A fitted model's guesses for known or invented materials.

compound & space group & case & functional & remark & result \\
\hline
GaAs/AlAs0.375Sb0.625 on GaSb(001) & - & - & ML-HSE06 + spin-orbit coupling & this method failed a lab check & barrier height for holes going from GaAs to AlAs$_{0.375}$Sb$_{0.625}$ 0.29 eV \\
NaCaPaS$_4$ & Fmmm & - & ML-HSE06 hybrid DFT & - & predicted electronic band gap 2.54 eV \\
C$_2$S$_7$ & P2$_1$/c & at 300 K & ML-r2SCAN+rVV10 & - & lattice thermal conductivity without isotope scattering 1.06 W/(m·K) \\
SrCa$_2$B$_{18}$ & P4/mmm & - & ML-DFT (PBEsol) & - & ρ(300 K) 16.3 μΩ cm \\
Ba$_{30}$H$_{28}$Cu$_2$Y$_6$O$_{12}$ & P$\bar{1}$ & - & ML-HSE06 hybrid DFT & - & predicted electronic band gap 0.00 eV \\
ZnAg3HF9 & P-1 & - & ML-r2SCAN meta-GGA & - & predicted electronic band gap 0.34 eV \\
Rh(111) on ReB2(10−10) (rhenium diboride structure) & - & - & ML-r2SCAN+rVV10 & this method failed a lab check & work of separation 5.23 J m-2 \\
silver containing dissolved zirconium at 600 kelvin & - & - & ML-r2SCAN meta-GGA & - & grain boundary segregation free energy -0.14 eV \\
amorphous Nb93Ti7 oxide & - & - & ML-r2SCAN+rVV10 & a learned potential made the glass & modulus of elasticity 67 GPa \\
SrAg$_2$InAl(100) slab & Imm2 & - & ML-r2SCAN meta-GGA & - & surface energy σ 0.83 J m-2 \\
cubic Cu$_3$VS$_4$(100)/hexagonal MoTe$_2$(0001) interface & - & - & ML-r2SCAN+rVV10 & this method failed a lab check & work of separation 0.57 J m-2 \\
P-62m TaN(11-20) on I-42d SiO2(101) & - & - & ML-r2SCAN+rVV10 with HSE06 band edges & this method failed a lab check & Φ$_{Bn}$ 3.63 eV \\
Nb$_2$AlC contact to F-terminated diamond(111) & - & - & ML-r2SCAN with HSE06 band edges & this method failed a lab check & Φ$_{Bn}$ 0.77 eV \\
Rb$_2$NaTlBr$_4$ & R3 & - & ML-HSE06 hybrid DFT & - & electronic contribution to the dielectric constant 2.93 \\
Cs$_2$WCl$_4$F$_2$(001) slab & C2/m & - & ML-r2SCAN+U & - & ionization potential 5.13 eV \\
YRh5 on c-BN(001) & - & - & ML-r2SCAN meta-GGA & - & interfacial energy per unit area (γ$_{int}$) 2.95 J m-2 \\